According to ML-r2SCAN+rVV10, Y3GeSe2 in No. 71 has a total magnetic moment per atom of 0.000 μB per atom. At the ML-r2SCAN level, AlNbZn6 in P4/mmm shows an A^U of 1.01. According to ML-r2SCAN+U shifted to the HSE06 gap, W2FeKO8 in No. 164 has a Δn at 589 nm of 0.0158. At the ML-r2SCAN+rVV10 level, InFe30PPd7 in No. 139 shows a cohesive energy of 4.73 eV/atom.